Estimates, from a fitted model

compound | ML-estimated bandgap [electron volts]
BaAl2GeS6 (#146) = 3.49
SrZr3Fe2P4O20 = 2.65
Cu2Zn0.9Cd0.1SnS4 = 1.50
NdBiP2O8 = 4.42
Fe2MoO6 = 1.72
LaZnSbS = 0.56
ZnIn2Se2Te2 = 1.59
Fd-3m CsTi1.15W0.85O6 = 3.13
Ni2PdO4 (#62) = 1.72
P-1 CuBi(PS3)2 = 1.46
Ba2ZrSnS6 = 1.54
TaCuNO2 = 1.68
FePtF6 = 2.11
RbMgSbSe3 = 1.75
Al0.26In0.74As0.9Sb0.1 = 0.84
K4Hf2.82Zr0.18Se14 = 1.92
NaPr3AuBr13 = 2.14
CdAg2SnO4 = 2.00
HgZn7Se8 = 1.83
CsCrS2 = 1.65
Eu(AgS)2 = 1.61
CsSn0.9Zn0.1Cl3 = 2.72
Cs3La3Zn5Cr4Se17 = 1.41
Sr2EuSbO6 (#225) = 3.31
Cr1.96Se2.76S0.24 = 0.75
Ga0.26Al0.74P0.72Sb0.28 = 1.84
Zn2GaBiSe5 = 1.78